CoPd5Pb4Se4 in P2/m by ML-DFT (r2SCAN) -> lowest plasma frequency 1.67 eV
Y4NiRh in I422 by ML-DFT (r2SCAN) -> lowest plasma frequency 2.37 eV
ZrV7Zn8Si4 in R-3m by ML-DFT (r2SCAN) -> lowest plasma frequency 1.46 eV
Fe3Ni3Pd16Pt4 in I4/m by ML-DFT (r2SCAN) -> lowest plasma frequency 3.99 eV
Zr8SZn2 in R3 by ML-DFT (r2SCAN) -> lowest plasma frequency 1.60 eV
Ba2Au7Bi in P-4m2 by ML-DFT (r2SCAN) -> lowest plasma frequency 2.30 eV
Y4TlS3 in Cmmm by ML-DFT (r2SCAN) -> lowest plasma frequency 3.09 eV
GdUSi in I4/mmm by ML-DFT (r2SCAN) -> lowest plasma frequency 1.60 eV
Zr4CSb2N in P-3m1 by ML-DFT (r2SCAN) -> lowest plasma frequency 3.55 eV
Sr3PtTl2 in I4/mmm by ML-r2SCAN+rVV10 -> lowest plasma frequency 3.60 eV
Mg13Zn6Pd13 in P4mm by ML-DFT (r2SCAN) -> lowest plasma frequency 5.04 eV
Sc2HfNb8 in C2/m by ML-DFT (r2SCAN) -> lowest plasma frequency 3.24 eV
vanadium phosphide (VP) in P-6m2 by ML-DFT (r2SCAN) -> lowest plasma frequency 1.96 eV
Al2Co4Cu2SeS11 in I4/mmm by ML-DFT (r2SCAN) -> lowest plasma frequency 1.61 eV
Dy4Zr5SiSe11 in P6_3/mmc by ML-DFT (r2SCAN) -> lowest plasma frequency 1.29 eV
Lu3Ni7B2 in P6_3/mmc by ML-DFT (r2SCAN) -> lowest plasma frequency 2.46 eV
Y3Hf4Nb11Al6Tc6 in P312 by ML-DFT (r2SCAN) -> lowest plasma frequency 1.92 eV
Y4FeNi3 in I4/mmm by ML-DFT (r2SCAN) -> lowest plasma frequency 3.51 eV
ErPdGa2 in Cmcm by ML-DFT (r2SCAN) -> lowest plasma frequency 4.00 eV
NiGeSbPd in Pbcm by ML-DFT (r2SCAN) -> lowest plasma frequency 5.22 eV
ordered SrIn0.5Al0.5 in Amm2 by ML-DFT (r2SCAN) -> lowest plasma frequency 1.77 eV
LaAu2Sn2 in I4/mmm by ML-DFT (r2SCAN) -> lowest plasma frequency 4.06 eV
YSn5 in Immm by ML-DFT (r2SCAN) -> lowest plasma frequency 4.85 eV
La2RhPdGe4 in Amm2 by ML-DFT (r2SCAN) -> lowest plasma frequency 2.50 eV
Sr2Nb12Cu7 in P-6 by ML-DFT (r2SCAN) -> lowest plasma frequency 1.41 eV
Nb3VCr4 in Amm2 by ML-DFT (r2SCAN) -> lowest plasma frequency 4.37 eV
RbSrThS3 in Cmcm by ML-DFT (r2SCAN) -> lowest plasma frequency 0.61 eV
Hf3VRh12 in P4/mmm by ML-DFT (r2SCAN) -> lowest plasma frequency 4.63 eV
Ca5Pr3AgW2 in I4/mcm by ML-DFT (r2SCAN) -> lowest plasma frequency 1.58 eV
Ca2Sn2Al in C2/m by ML-DFT (r2SCAN) -> lowest plasma frequency 1.77 eV
Hf2ZrPd4Si4 in Immm by ML-DFT (r2SCAN) -> lowest plasma frequency 1.34 eV
Sc3Ni3Zn in Cmcm by ML-DFT (r2SCAN) -> lowest plasma frequency 2.28 eV